compound & space group & method & remark & result \\
\hline
InCo$_4$CuSe$_8$ & #216 & ML-DFT-r2SCAN & - & density of states effective mass for electrons 1.6 mₑ \\
Ga2CO & Pna21 & ML-r2SCAN shifted to the HSE06 gap & - & direct-transition absorption coefficient α(589 nm) 0 per μm \\
GaAgTe$_9$Pd$_7$Ru$_7$ & #87 & ML-DFT-r2SCAN & - & optical reflectivity R at 633 nm 53 % \\
Sr3LaMo2H12 & Pn-3m & ML-DFT-r2SCAN & - & magnetic energy difference ΔE = E$_{other}$ − E$_{FM}$ (lowest-energy other order) -1 meV per magnetic atom \\
Ga$_2$Rh$_2$Ge & #164 & ML-DFT-r2SCAN & - & interband imaginary permittivity ε″ at 1.5 eV 13 \\
BiHf$_2$B$_2$AsO$_{11}$ & #19 & ML-DFT-r2SCAN & - & mean vibrational frequency 467 cm-1 \\
HfHgO$_3$ & #167 & ML-DFT-r2SCAN & - & theoretical minimum κ$_L$ 1.1 W/(m K) \\
Nb$_3$CrV$_6$O$_{24}$ & #146 & ML-DFT-r2SCAN & - & maximum longitudinal g coefficient 32 mV m/N \\
VRu8Si7 & Pm-3m & ML-DFT-r2SCAN & - & saturation magnetisation μ_0M_s 0.01 T \\
TeSb$_2$F$_8$ & #2 & ML-r2SCAN+rVV10 shifted to the HSE06 gap & - & birefringence at a wavelength of 589 nm 0.14 \\
BeHfWO6 & P-31c & ML-r2SCAN + SOC & - & conduction-band spin-splitting coefficient α 0.000 eV Å \\
AgMo$_5$As$_2$ & #71 & ML-DFT-r2SCAN & - & solar-weighted absorptance of an optically thick sample 41 % \\
CuSr$_2$MgF$_8$ & #2 & ML-DFT-r2SCAN & - & E(VB) − E(VB−1) in the spin channel of the valence-band maximum 0.41 eV \\
CuY$_3$GeSe$_7$ & #173 & ML-r2SCAN shifted to the HSE06 gap & - & threshold energy for direct absorption of 1 per micrometer 2.4 eV \\
SnZnF$_4$ & #1 & ML-r2SCAN shifted to the HSE06 gap & - & refractive index n (λ → ∞) 1.7 \\
28.5In$_2$O$_3$–25.4Ga$_2$O$_3$–46.2TeO$_2$ glass (mol%) & - & ML-r2SCAN with HSE06's shift & a learned potential made the glass; this method failed a lab check & n(633 nm) 2.04 \\